Estimates, from a fitted model

ML-estimated band gap [eV]:
Gd3InO6 = 4.58
Ca$_5$TaGa$_2$CoN$_6$ = 1.39
Ag9HoGeS8 = 1.46
CuZn2TeO6 = 2.73
As$_2$Pd$_{0.04}$Rh$_{0.96}$ = 1.00
Eu$_5$H$_{12}$NCl$_3$ = 2.12
Sr$_2$MgC$_{1.96}$Sn$_{0.04}$O$_7$ = 6.08
Cu$_{0.92}$Fe$_{0.08}$O (#15) = 1.51